Estimates from a network trained on simulations for possibly hypothetical materials:

[ML-r2SCAN] La4Pt2Se2Sn (I4/m): unscreened intraband plasma energy = 2.07 eV
[ML-r2SCAN] Cd2HgSr (Cmcm): unscreened intraband plasma energy = 4.50 eV
[ML-r2SCAN] OMg2Al3 (P6/mmm): unscreened intraband plasma energy = 6.95 eV
[ML-r2SCAN] CoGe3NiPt (P3m1): unscreened intraband plasma energy = 4.97 eV
[ML-r2SCAN] La2Tl4ZnZr3 (P-4m2): unscreened intraband plasma energy = 2.35 eV
[ML-r2SCAN] Mo3NbTiW14Zr (Cmmm): unscreened intraband plasma energy = 6.18 eV
[ML-r2SCAN] AuEr5Pd2 (Cmcm): unscreened intraband plasma energy = 2.30 eV
[ML-r2SCAN] NiRh3Zn (C2/m): unscreened intraband plasma energy = 3.79 eV
[ML-r2SCAN] Ag2Au7Ga2 (C2/m): unscreened intraband plasma energy = 6.05 eV
[ML-r2SCAN] Al3La3PtSn2 (P-3m1): unscreened intraband plasma energy = 2.76 eV
[ML-r2SCAN] Ag3BaCa2 (Cmcm): unscreened intraband plasma energy = 3.23 eV
[ML-r2SCAN] GaPd4Sn (Pnma): unscreened intraband plasma energy = 4.92 eV
[ML-r2SCAN] Au4CaHf2 (I4/mmm): unscreened intraband plasma energy = 4.14 eV
[ML-r2SCAN] AlNi4Y (Cmmm): unscreened intraband plasma energy = 4.15 eV
[ML-r2SCAN] LaSc3Zn4 (P4/mmm): unscreened intraband plasma energy = 3.46 eV
[ML-r²SCAN+rVV10] AsBiCa2Ga (P2_1/m): unscreened intraband plasma energy = 2.78 eV
[ML-r2SCAN] Co14Ir2PtSc5 (P4/mmm): unscreened intraband plasma energy = 3.10 eV
[ML-r2SCAN] RuTaTi2 (P4/mmm): unscreened intraband plasma energy = 5.29 eV
[ML-r2SCAN] CaPt7Sb2As2 (I4/mmm): unscreened intraband plasma energy = 4.07 eV
[ML-r2SCAN] CaAuInGa (C2/m): unscreened intraband plasma energy = 4.62 eV
[ML-r2SCAN] AuGaSc (P6_3mc): unscreened intraband plasma energy = 3.70 eV
[ML-r2SCAN] Zn3Rh2IrSn3 (P-62m): unscreened intraband plasma energy = 4.35 eV
[ML-r2SCAN] Ru2V10Yb (Cmcm): unscreened intraband plasma energy = 2.61 eV
[ML-r2SCAN] Y3MgRhNi2In2 (Amm2): unscreened intraband plasma energy = 3.37 eV